Approximate values: calculated results with some random noise added.

The short answer is that the approximate r²SCAN Eb ((La_Hf-N_O)[2+] from La_Hf[-] + N_O[3+], positive = bound) for the lanthanum-nitrogen pair (La_Hf–N_O) in hafnium oxide (Pca21) is about 0.90 eV.
Approximate PBE0 Eb ((N_B-H_i)[2-] from N_B[-] + H_i[-], positive = bound) for the nitrogen-hydrogen pair (N_B–H_i) in h-boron nitride (remark: the host may rearrange around N_B(-1)): 1.85 eV.
Entry for the magnesium-magnesium pair (Mg_Hf–Mg_Hf) in monoclinic hafnium oxide (remark: Mg_Hf–Mg_Hf(-4) may not be converged): approximate PBE0 Eb ((Mg_Hf-Mg_Hf)[4-] from Mg_Hf[2-] + Mg_Hf[2-], positive = bound) = about -1.1 eV.
As for the aluminum-sulfur pair (Al_Hf–S_O) in monoclinic hafnium oxide (P21/c) (remark: the host may rearrange around Al_Hf–S_O(+5); Al_Hf–S_O(+5) may not be converged; the host may rearrange around S_O(+6); S_O(+6) may not be converged; a level of Al_Hf–S_O may be missing), the Eb ((Al_Hf-S_O)[5+] from Al_Hf[-] + S_O[6+], positive = bound) with approximate r²SCAN comes out at 3.40 eV.
If approximate HSE06 is used for Y on Ca's site next to a vacancy of Ca in CaF2 (Fm-3m) (remark: the host may rearrange around Y_Ca–v_Ca(+1); the host may rearrange around v_Ca(+1); a lower state of v_Ca(+1) may be missing), the resulting Eb (Fermi level at the host's own trapped hole's level, positive = bound) is about -0.60 eV.
At the approximate HSE06 level, the Eb ((Cl_O-Ga_Zr)[0] from Cl_O[+] + Ga_Zr[-], positive = bound) for Cl on O's site next to Ga on Zr's site in monoclinic ZrO2 (P21/c) is 1.30 eV.
What does approximate HSE06 give for the Eb ((Ba_Hf-Y_Hf)[-] from Ba_Hf[0] + Y_Hf[-], positive = bound) of Ba on Hf's site next to Y on Hf's site in monoclinic HfO2 (P21/c) (remark: Ba_Hf–Y_Hf(-1) has rearranged away from the named sites; the host may rearrange around Ba_Hf–Y_Hf(-1); the host may rearrange around Ba_Hf(0))? 0.52 eV.
